Please note that all values here are machine-learned estimates of the indicated method's results, not actual calculations or measurements. Some random noise has been added.

Using ML-estimated hybrid DFT (HSE06), we find that the interstitial detachment energy (cost of moving the added interstitial far from the cluster, all species neutral) for an interstitial Fe atom held at the vacancy-centred S3V cluster in Ge is 2.35 eV.
Entry for a pair made of Cu at an interstitial site and substitutional Mg in Ge (germanium): ML-estimated hybrid DFT (HSE06) pairing energy (energy released on pairing) for neutral pair from neutral constituents = 1.3 eV.
Estimated E_bind for neutral pair from neutral constituents (energy released on pairing) for the P-Cl pair (P_Al–Clᵢ) in aluminum arsenide (ML-estimated hybrid DFT (HSE06)): about 1.54 eV.
Question: For a vacancy of In next to Ta on In's site in CuAu-I ordered InGaAs2 (P-4m2, an ordered alloy), what is the binding energy (positive if they attract) (between neutral defects) in ML-estimated hybrid DFT (HSE06)? Answer: 0.9 eV.
The table lists the ML-estimated DFT (r2SCAN) bulk-to-interface transfer energy (dopant energy at the best interface site minus that in the semiconductor) for the a-TaYO4/Si (100) interface with C at a site normally held by Si (remark: an idealized interface; a learned potential made the glass) as about -0.6 eV.
With exchange and correlation described by ML-estimated DFT (r2SCAN), the interfacial work of separation for Bi (0001) on Al-terminated Nb2AlC (0001) with Cl at a dose of 1.3e15 cm^-2 where the two meet (remark: not checked against measurements) is 0.3 J m-2.
The ML-estimated hybrid DFT (HSE06) value of the binding energy Eb (neutral pair from neutral constituents, energy released on pairing) for the complex formed by Ag on the Si site and Sc on the Si site in zincblende SiC is about 0.13 eV.
Evaluating the complex binding energy (energy released on pairing) for neutral pair from neutral constituents for the Al–Na complex (Al_i–Na_i) in diamond-cubic germanium with ML-estimated hybrid DFT (HSE06) gives 0.9 eV.
For the C-on-Ge substitution at the interface of Zr (hcp) on Ge (111) (remark: an idealized interface), the solute segregation energy (energy with the dopant at its preferred interface site less that with it in the semiconductor) expected from ML-estimated DFT (r2SCAN) is about -1.8 eV.
Entry for an interstitial Ru atom at the boundary between Si (110) and a film of VSi2 (remark: an idealized interface): ML-estimated DFT (r2SCAN) interface segregation energy (referenced to the dopant inside the semiconductor, negative if the best interface site attracts it) = -3.3 eV.
For a dopant-vacancy complex of composition In3V in diamond-cubic germanium (Fd3̄m) after capturing an interstitial Co atom, the ML-estimated hybrid DFT (HSE06) attachment energy (one extra neutral interstitial joining a neutral cluster, positive if bound) is 1.7 eV.
We consider Sb on O's site next to interstitial vanadium in β-Ga2O3 (C2/m), for which the ML-estimated hybrid DFT (HSE06) binding energy Eb (neutral defects, positive means attraction) is about 2.06 eV.
For a substitutional gallium impurity at the silicon site paired with a substitutional fluorine impurity at the silicon site in zinc-blende Si₀.₅Ge₀.₅ (F-43m, #216, ordered arrangement of the alloy atoms), the ML-estimated hybrid DFT (HSE06) binding energy (positive if they attract) (between neutral defects) is about 1.2 eV.
Note on the C_i defect located at the SiGe (110)/Pt3Si boundary (remark: an idealized interface): interface segregation energy (lowest-energy interface site minus semiconductor bulk site) with ML-estimated DFT (r2SCAN) is -1.3 eV.
